Calculated results with some random noise added

With approximate HSE06, we obtain for an interstitial F atom adjacent to F at an interstitial site in low quartz (SiO2) (remark: the host may rearrange around F_i–F_i(0); F_i can rearrange into a lower defect) a binding energy (positive if they attract) (between neutral defects) of 2.28 eV.

With approximate HSE06, we obtain for Mg replacing a Hf atom next to Ta at a Hf site in HfZrO4 (Pc) (an ordered alloy) (remark: the host may rearrange around Mg_Hf–Ta_Hf(+2); the host may rearrange around Mg_Hf–Ta_Hf(+1)) a +2/+1 ionization level above the VBM of 0.19 eV.

Calculations on a nearest-neighbor pair of a Li interstitial and Sc replacing a Hf atom in monoclinic HfO2 (P21/c) with approximate HSE06 (remark: some electrons of Sc_Hf–Li_i(-1) may be the host's own; at or just beyond a band edge in HSE06) yield a thermodynamic charge transition level (-1/-2) from the valence band of 5.72 eV.

Calculations on migration of interstitial Al in Si2N2O (Cmc21) (orthorhombic, charge +1) with approximate r2SCAN yield a rate-limiting migration barrier (along [0 0 1]) of 0.71 eV.

Calculations on a nearest-neighbor pair of a H_i interstitial and a B_Si substitution in 4H-SiC with approximate HSE06 yield a complex binding energy, B_Si(-1) + H_i(+1) → B_Si–H_i(0) of 2.51 eV.

Calculations on substitutional Ga on the Y sublattice diffusing with a Y vacancy, q = -3 in bixbyite Y2O3 with approximate r2SCAN yield a diffusion barrier (in all three dimensions) of 2.39 eV.

Calculations on Si substituting for In next to a F atom at an interstitial site in bixbyite In2O3 with approximate HSE06 (remark: the host may rearrange around Si_In–F_i(+1); Si_In–F_i can rearrange into a lower defect; F_i can rearrange into a lower defect) yield a fixed-charge binding energy (q = +1) of 1.04 eV.

With approximate r2SCAN, we obtain for the Al_Ta–V_Ta complex in bcc Ta a rate-limiting migration barrier (in all three dimensions) of 1.21 eV.

Calculations on one Hf atom in place of a host In atom as a nearest neighbour of a single O vacancy in InGaZnO4 (P2/m) (an ordered alloy) with approximate HSE06 yield a binding energy of the neutral pair of -0.41 eV.

With approximate HSE06, we obtain for a single In atom replacing Ga next to the Be-on-Ga substitution in wurtzite GaN a binding energy when E_F lies at the valence band's top of 0.2 eV.

Calculations on a vacancy left by a missing Ca atom in the first coordination shell of the H_i defect in CaF2 (Fm-3m) with approximate HSE06 yield a binding energy of the -1 complex of 2.42 eV.

With approximate HSE06, we obtain for the +1 state of Cu_i in SrTiO3 (I4/mcm) (tetragonal) a migration energy (in all three dimensions) of 1.08 eV.

With approximate HSE06, we obtain for P at a site normally held by Te and the Ga-on-Cd substitution side by side in zinc-blende CdTe (F-43m) a binding energy in the neutral charge state of 2.28 eV.

With approximate HSE06, we obtain for a N vacancy beside S at a N site in BN (F-43m) (remark: S_N–v_N can rearrange into a lower defect; at or just beyond a band edge in HSE06) a ε(+3/+2) referenced to the valence band edge of -0.24 eV.

Calculations on C on the O site paired with C on the O site in monoclinic ZrO2 with approximate HSE06 (remark: a level of C_O–C_O may be missing) yield a ε(+4/+2) above the valence band maximum of 2.38 eV.

With approximate r2SCAN, we obtain for the +3 state of Mn interstitial in α-Al2O3 (unpaired electrons: 2) (remark: If the spin changes on the way, to 4 unpaired electrons, the barrier in r2SCAN could be as low as 2.45 eV; In HSE06 the form with 4 unpaired electrons is 0.11 eV lower, and its own barrier is 2.27 eV) an activation energy for migration (in all three dimensions) of 3.72 eV.